Crystal & Symmetry & Case & Theory & Remark & Result \\
\hline
Sr2Ni3W5O20 & R-3m & - & ML-PBEsol+U & - & static relative permittivity 10.5 \\
Nb2TmS10 & P21212 & - & ML-r2SCAN+rVV10 & - & electron effective mass m* 1.56 mₑ \\
amorphous Te-As-Sb-Y (24 at.% As, 22 at.% Sb and 4 at.% Y, balance Te) & - & - & ML-r2SCAN+D3 & a learned potential made the glass & ΔEf 0.00 eV per atom \\
amorphous indium magnesium zinc niobium oxide (In0.53Mg0.2Zn0.19Nb0.08O1.385) & - & - & ML-r2SCAN meta-GGA & a learned potential made the glass & static relative permittivity 16.0 \\
1L-WSe2 supported on TiN(100) & - & - & ML-r2SCAN+rVV10 & - & ideal work of separation (unrelaxed) 0.64 J m-2 \\
MgBeSi2P4 & C2 & - & ML-r2SCAN+rVV10 & - & electron effective mass m* 0.36 mₑ \\
iron diphosphide & Pnnm & substitutional sulfur impurity at the phosphorus site, growth conditions giving the lowest defect formation energy & ML-r2SCAN with HSE06 band edges & further charges may be stable & E_form (EF at midgap) 0.23 eV \\
SrS(100)/ScAlCO(01-12) & - & - & ML-r2SCAN+rVV10 & this method failed a lab check & ideal work of separation (W_sep) 0.66 J m-2 \\
Pd3N2In & P4/mmm & - & ML-r2SCAN meta-GGA & - & ωp 4.24 eV \\
amorphous titanium yttrium oxide (Ti0.67Y0.33O1.835) & - & - & ML-r2SCAN with HSE06's shift & a learned potential made the glass; this method failed a lab check & estimated Tauc optical gap 4.24 eV \\
KTiSnCl6 & C2/c & - & ML-r2SCAN+U+rVV10 & - & electron effective mass m* 15.0 mₑ \\
C12H18N4O6U & P-1 & - & ML-HSE06 hybrid DFT & - & estimated band-gap energy 3.90 eV \\
Ba3La4Cu2S11(001) slab & Pnma & - & ML-r2SCAN+rVV10 & - & IP 4.48 eV \\
Tl2Ca2GaTa3O14 & C2/m & - & ML-r2SCAN+rVV10 & - & estimated band-gap energy 1.85 eV \\
bcc W(111)/B(10-11) stack & - & - & ML-r2SCAN+rVV10 with HSE06 band edges & this method failed a lab check & φBn 1.23 eV \\
CdAl4As4S & R3m & neutral vacancy on the cadmium sublattice, in the cadmium-rich limit & ML-r2SCAN+rVV10 & - & defect formation energy 2.85 eV \\
amorphous Te-As-Ga-Ag (18 at.% As, 12 at.% Ga and 8 at.% Ag, balance Te) & - & - & ML-r2SCAN with HSE06's shift & a learned potential made the glass; this method failed a lab check & estimated Tauc optical gap 0.56 eV \\
CsTlZrF6 & P312 & - & ML-r2SCAN meta-GGA & - & estimated band-gap energy 5.63 eV \\
TiSi2(010) (Cmcm)/Co3O4(100) & - & - & ML-r2SCAN+rVV10 & this method failed a lab check & ideal work of separation (W_sep) 4.06 J m-2 \\
ordered In1.5Ga0.5O3 & Ia-3 & hydrogen at an interstitial site & an ML model of the study of a defect (r2SCAN, against HSE06's band edges) & further charges may be stable & defect formation energy at mid-gap under the most favorable growth conditions -0.36 eV \\
Ca2ZnAl3 & Cm & (001) surface & ML-r2SCAN meta-GGA & - & surface energy σ 0.85 J m-2 \\
monolayer MoSSe (Se side down) on ZrSiSe & - & - & ML-r2SCAN+rVV10 & - & ideal work of separation (unrelaxed) 0.30 J m-2 \\
a-HfO2 with a CoCd overlayer & - & - & ML-r2SCAN meta-GGA & a learned potential made the glass; this method failed a lab check & WF_eff 3.79 eV \\
RuAu3 & I4/mmm & - & ML-r2SCAN meta-GGA & without LO-TO splitting & maximum zone-center phonon frequency (no LO-TO splitting) 183 1/cm \\